| Compound | Space group | Case | Functional | Remark | Result |
|---|---|---|---|---|---|
| amorphous P–Te–Se (6 at.% P, 37 at.% Te and 57 at.% Se) | - | - | ML-r2SCAN+rVV10 | a learned potential made the glass | mass density (ρ) 4.82 g/cm^3 |
| In0.5Ga0.5Sb/MgSe0.9375Te0.0625 on GaSb(001) | - | - | ML-HSE06 with spin–orbit coupling | this method failed a lab check | VBM of In0.5Ga0.5Sb relative to MgSe0.9375Te0.0625 2.22 eV |
| tetragonal BaSm2Sc2O7 | No. 139 | absolute temperature 300 K | ML-r²SCAN | - | isotope-pure lattice thermal conductivity (LTC) 3.5 W/m·K |
| monoclinic Ti7As4 | No. 12 | (010)-oriented surface | ML-r²SCAN | - | electron work function 4.06 eV |
| NiB/GaAs(001) interface | - | - | ML-r2SCAN with HSE06 band edges | this method failed a lab check | electron Schottky barrier 0.66 eV |
| tetragonal SrMgSi2P4 | No. 82 | (110)-oriented surface | ML-r²SCAN | - | ionization potential 4.75 eV |
| Tb3HoSn4O14 | R32 | - | ML-r²SCAN | - | CBM effective mass 0.38 mₑ |
| Co(0001) on top of YVO4(100) | - | - | ML-r2SCAN+rVV10 with HSE06 band edges | - | electron Schottky barrier 0.44 eV |
| amorphous Ge47Se35Te18 | - | - | ML-r2SCAN+D3 | a learned potential made the glass | per-atom formation energy -0.07 eV atom⁻¹ |
| tetragonal La5Rh2Bi | No. 140 | - | ML-r²SCAN | without LO-TO splitting | maximum zone-center phonon frequency (no LO-TO splitting) 141 cm-1 |
| amorphous GeB (atomic ratio Ge:B = 70:30) | - | - | ML-r²SCAN | a learned potential made the glass | mass density (ρ) 5.17 g/cm^3 |
| monoclinic CdInGeSb3 | No. 4 | vacant Cd site, under the most favorable growth conditions for the defect | ML-r2SCAN with HSE06 band edges | further charges may be stable | formation energy for E_F in the middle of the band gap 1.23 eV |
| amorphous Ca–C–N (71 at.% Ca, 24 at.% C and 5 at.% N, 3.674 g/cc) | - | - | ML-r2SCAN+rVV10 | a learned potential made the glass | Young's modulus E 114 GPa |
| I-42d CuGaSe2(110) covered by P4_2/mnm SnO2(100) | - | - | ML-r2SCAN+rVV10 with HSE06 band edges | - | VBM of SnO2 relative to CuGaSe2 -2.81 eV |
| Zn0.625Cd0.375S0.375Te0.625–InAlAs (In fraction 0.0625) heterointerface, (001) orientation, at the in-plane lattice constant of Al0.4375Ga0.5625Sb | - | - | ML-HSE06 with spin–orbit coupling | this method failed a lab check | CBM of In0.0625Al0.9375As relative to Zn0.625Cd0.375S0.375Te0.625 0.06 eV |
| P4/nmm HfSiS(001)/P4_2/nmc HfO2(100), fit 2 | - | - | ML-r2SCAN+rVV10 with HSE06 band edges | this method failed a lab check | electron Schottky barrier 3.84 eV |